Machine-learning estimates

Compound & Space group & Method & Young's modulus of elasticity [GPa] \\
\hline
tetragonal gadolinium tantalate & I4_1/amd & ML-r2SCAN+U & 113 \\
tetragonal CuMgMnInTe4 & I-4 & ML-r2SCAN+rVV10 & 36.7 \\
tetragonal Ga6NiAg4Au2O3 & P4/mmm & ML-r²SCAN & 77 \\
tetragonal YNi2GaSi (yttrium nickel gallium silicide) & I4mm & ML-r²SCAN & 149 \\
hexagonal Ge2FeAgIr2Al2 & P6_3mc & ML-r²SCAN & 136 \\
orthorhombic intermetallic In8Ga4Co2Pt & I2_12_12_1 & ML-r²SCAN & 86 \\
orthorhombic intermetallic CsRuGa4 & Pmma & ML-r2SCAN+rVV10 & 53 \\
hexagonal intermetallic V2Fe3Ag & P6_3/mmc & ML-r²SCAN & 145 \\
PmSc2AlC & P-1 & ML-r²SCAN & 142 \\
Ca9Mg12FeCu13Rh2 & R-3m & ML-r²SCAN & 61 \\
Zr14Sc9Co3AgSb9 & I4/m & ML-r²SCAN & 136 \\
PdTi3Se6 & R-3 & ML-r²SCAN & 77 \\
Na3Ti3TlCrTe8 & Cm & ML-r2SCAN+rVV10 & 50 \\
UAm6O12 & R-3 & ML-r²SCAN & 150 \\
B2Se3 & R-3m & ML-LDA & 61 \\
cubic Li2TiSi (lithium titanium silicide) & F-43m & ML-GGA-PBEsol & 97 \\
hexagonal SrMgOTe & P6_3mc & ML-r²SCAN & 67 \\
Sr4ZrTiGe2O12 & P-1 & ML-r²SCAN & 264 \\
triclinic C20H20CoAs2O8 & P-1 & ML-r2SCAN+rVV10 & 20.0 \\
hexagonal intermetallic Mg3RhCu2In3 & P-62m & ML-r²SCAN & 87 \\
tetragonal ordered VGe0.5Sn0.5 & P4/mmm & ML-GGA-PBEsol & 180 \\
rhombohedral MnOsF6 (manganese osmium fluoride) & R-3 & ML-r²SCAN & 42.4 \\
orthorhombic BeMnO(BO3) & Pnma & ML-r2SCAN+U & 212 \\
monoclinic In2GaCrS6 (indium gallium chromium sulfide) & C2/c & ML-r²SCAN & 82 \\